Machine-learning estimates, not calculations

ML-r2SCAN+rVV10 predicts that orthorhombic In₄Se₃ (010)/tetragonal Ba₂SnO₄ (001) has a work of separation of 0.4 J/m².
ML-r2SCAN+rVV10 predicts that cubic CdS (110)/C54 RuAl₂ (001) has a work of separation of 1.3 J/m².
ML-r2SCAN+rVV10 predicts that rutile-type IrO₂ (100)/rhombohedral RbHoS₂ (0001) (remark: this method failed a lab check: work of separation) has a work of separation of 0.5 J/m².
ML-r2SCAN+rVV10 gives monoclinic ZrTe₃ (001)/hexagonal Co (101̄0) a work of separation of 1.5 J/m².
ML-r2SCAN+rVV10 gives hexagonal YGa₂ (101̄1)/monoclinic Y₂Si₂O₇ (110) (remark: this method failed a lab check: work of separation) a work of separation of 1.3 J/m².
ML-r2SCAN+rVV10 predicts that Cu3Au-type NbIr₃ (110)/cubic CoSi₂ (110) has a work of separation of 5.3 J/m².
ML-r2SCAN+rVV10 predicts that D0a Cu₃Al (001)/tetragonal Co₂B (101) has a work of separation of 3.4 J/m².
ML-r2SCAN+rVV10 gives matlockite-type NdOCl (001)/cubic TlBr (110) a work of separation of 0.3 J/m².
ML-r2SCAN+rVV10 gives fcc Cu (111)/tetragonal Fe₂B (001) a work of separation of 3.7 J/m².
ML-r2SCAN+rVV10 predicts that tetragonal NbP (103)/face-centered cubic Al (100) has a work of separation of 2.2 J/m².
ML-r2SCAN+rVV10 gives I4/mcm Hf2Si(101) on Pnma ZrPtGe(101) a work of separation of 3.5 J/m².
ML-r2SCAN+rVV10 gives B1 HoS (100)/t-ZrO₂ (001) (remark: this method failed a lab check: work of separation) a work of separation of 1.3 J/m².
ML-r2SCAN+rVV10 gives tetragonal Bi₂O₂Te (101)/monoclinic BiS₂ (101̄) a work of separation of 0.7 J/m².
ML-r2SCAN+rVV10 gives cubic LaB₆ (111)/orthorhombic TiGe₂ (010) a work of separation of 1.6 J/m².
ML-r2SCAN+rVV10 gives tetragonal SrNb₄O₆ (001)/cubic ZnTe (110) (remark: this method failed a lab check: work of separation) a work of separation of 0.7 J/m².
ML-r2SCAN+rVV10 gives Pnma ZrPtGe(100) on I-42m Ag2ZnSnS4(001) (remark: this method failed a lab check: work of separation) a work of separation of 3.3 J/m².
ML-r2SCAN+rVV10 gives hexagonal YSi₂ (101̄0)/cubic AuZn (110) a work of separation of 2 J/m².
ML-r2SCAN+rVV10 gives hexagonal CuS (0001)/rhombohedral ScCl₃ (0001) (remark: this method failed a lab check: work of separation) a work of separation of 0.4 J/m².
ML-r2SCAN+rVV10 predicts that tetragonal W₂B (001)/hexagonal TlInS₂ (101̄2) (remark: this method failed a lab check: work of separation) has a work of separation of 2.7 J/m².
ML-r2SCAN+rVV10 predicts that hexagonal BN (0001)/cubic Mg₂Ge (111) has a work of separation of 0.4 J/m².
ML-r2SCAN+rVV10 predicts that P63/mcm Sc5Ge3(0001) on Pnma Ni2Ge(100) has a work of separation of 3.2 J/m².
ML-r2SCAN+rVV10 predicts that monoclinic Bi₂In₄S₉ (100)/B1 LiF (100) has a work of separation of 0.2 J/m².
ML-r2SCAN+rVV10 predicts that rutile-type IrO₂ (101)/hexagonal K₃Sb (0001) (remark: this method failed a lab check: work of separation) has a work of separation of 1 J/m².
ML-r2SCAN+rVV10 predicts that tetragonal NbPd₃ (101)/tetragonal Sn (100) has a work of separation of 2.9 J/m².